Estimated by a model fitted to DFT

1. diamond cubic Si, nearest-neighbour configuration of Pd occupying one Si site and an extra Fe atom between lattice sites: ML-HSE06 (remark: shallow levels aren't counted) transition level below conduction band (0/-1) 0.19 eV
2. α-Al2O3, Sn replacing an Al atom paired with Y substituting for Al: ML-estimated HSE06 (remark: shallow levels aren't counted) ε(-2/-3) measured down from the conduction band edge 0.01 eV
3. polar orthorhombic HfO2, complex of a Nb_Hf substitution and interstitial F: ML-HSE06 (remark: shallow levels aren't counted) energy of the -5/-6 transition below the conduction band bottom 0.05 eV
4. 4H-SiC, F interstitial with an interstitial Co atom as its nearest neighbour: ML-estimated HSE06 (remark: shallow levels aren't counted) ε(+2/+1) measured down from the conduction band edge 2.99 eV
5. α-quartz SiO2, first-neighbour pair formed by Li on the Si sublattice and the Cu_i defect: surrogate HSE06 (remark: shallow levels aren't counted) +1/0 level below the conduction band minimum 5.72 eV
6. hafnon (HfSiO4), first-neighbour pair formed by S occupying one O site and the Ni_Hf substitutional defect: ML-predicted HSE06 (remark: shallow levels aren't counted) depth of the +4/+3 level below the CBM 6.77 eV
7. rutile SnO2 [P42/mnm], As on Sn's site next to Ti on Sn's site: ML-HSE06 (remark: shallow levels aren't counted) E_C − ε(+2/+1) 2.64 eV
8. sinoite (Si2N2O), complex of an As_Si substitution and a vacant Si site: surrogate HSE06 (remark: shallow levels aren't counted) distance of the -3/-5 level below the conduction band 0.75 eV